Calculated results with some random noise added

- m-HfO2, Ti_Hf-Li_i complex: approximate HSE06 ε(+1/0) − E_V 3.29 eV
- 4H-SiC, carbon vacancy: approximate HSE06 0/-1 level relative to the VBM 2.7 eV
- c-In2O3, V_In-F_i pair: approximate HSE06 (remark: v_In–F_i(-2) can rearrange into a lower defect; the host may rearrange around v_In–F_i(-2); v_In–F_i(-4) may not be converged; v_In–F_i can rearrange into a lower defect; at or just beyond a band edge in HSE06) transition level below conduction band (-2/-4) -0.11 eV
- 2H-AlN, Y on the Al sublattice as a nearest neighbour of the Zr_Al substitutional defect: approximate HSE06 energy gain upon Y_Al(0) + Zr_Al(+1) → Y_Al–Zr_Al(+1) -0.12 eV
- α-Al2O3, calcium replacing an aluminum atom paired with germanium on the aluminum site: approximate HSE06 pair binding energy for a Fermi level at the valence band's top -0.3 eV
- alpha-quartz SiO2 [P3221], nearest-neighbour configuration of a single P atom replacing Si and interstitial F: approximate HSE06 (remark: P_Si–F_i(0) is lower with its parts further apart; F_i can rearrange into a lower defect) binding energy (positive if they attract) (between neutral defects) 5.55 eV
- wurtzite GaN, Al on Ga's site next to a vacancy of Ga: approximate HSE06 binding energy for Al_Ga(0) + v_Ga(-3) → Al_Ga–v_Ga(-3) 0.13 eV